| Crystal | Symmetry | Method | Result |
|---|---|---|---|
| trigonal Cd1 Ga1 P1 S1 | P3m1, no. 156 | ML-r²SCAN | largest squared electromechanical coupling coefficient for thickness vibration 0.48 % |
| BiInBr6 | C2 | ML-r2SCAN shifted to the HSE06 gap with spin–orbit coupling | long-wavelength index of refraction 2.19 |
| cubic Li1 N4 O4 P1 | P-43m, no. 215 | ML-r²SCAN | maximum effective transverse piezoelectric coefficient e_31,f 0.172 C/m² |
| Mg7Ga | I4/mmm | ML-r2SCAN+rVV10 | volume 21.2 Å³ per atom |
| orthorhombic ruthenium diarsenide | Pnnm, no. 58 | ML-r²SCAN | maximum polar LO phonon wavenumber 322 cm^-1 |
| triclinic Ga3 Ni4 Pd1 | P-1, no. 2 | ML-r²SCAN | elastic tensor component C44 75.0 GPa |
| MgSe–In0.3125Al0.375Ga0.3125As heterointerface on InP(001) | - | ML-HSE06 with spin–orbit coupling | estimated band gap E_g of MgSe 3.53 eV |
| tetragonal C1 Nb14 Ta1 | P4/mmm, no. 123 | ML-r²SCAN | ε_2 at 5 eV excluding the intraband (Drude) term 19.5 |